Within ML-DFT (r2SCAN), LiY4Cr8Ag3O32 in I-4m2, tetragonal is found to have an electronic polarisability of 57.6 Å³ per formula unit.